Estimated by a model fitted to DFT

ML-predicted r2SCAN+rVV10 gives the In (110)/Cu2SnS3 (010) interface (remark: this method failed a lab check: work of separation) an ideal work of separation (W_sep) of 0.99 J m⁻².
ML-predicted r2SCAN+rVV10 predicts that a film of Ca (001) on Ca-terminated orthorhombic perovskite-structured CaSnO3 (010) (remark: this method failed a lab check: a work of adhesion's change between two substrates) has a separation work of 1.06 J m⁻².
ML-predicted r2SCAN+rVV10 gives I222 Ag2BaSnS4(010) on P63/mmc InSe(0001) an ideal work of separation (W_sep) of 0.23 J m⁻².
ML-predicted r2SCAN+rVV10 gives the Mn2Au (001)/NbTe4 (111) interface an ideal work of separation (W_sep) of 2.03 J m⁻².
ML-predicted r2SCAN+rVV10 gives P63/mmc Pt2B(0001) on I4/m Hf5Te4(100) an ideal work of separation (W_sep) of 1.93 J m⁻².
ML-predicted r2SCAN+rVV10 predicts that the RuO2 (101)/cubic ZnS (100) interface (remark: this method failed a lab check: work of separation) has an ideal work of separation (W_sep) of 0.74 J m⁻².
ML-predicted r2SCAN+rVV10 predicts that the Ba3P2O8 (0001)/K2Se (111) interface has an ideal work of separation (W_sep) of 0.81 J m⁻².
ML-predicted r2SCAN+rVV10 gives the tetragonal MoO2 (100)/Nb3Au (110) interface an ideal work of separation (W_sep) of 3.66 J m⁻².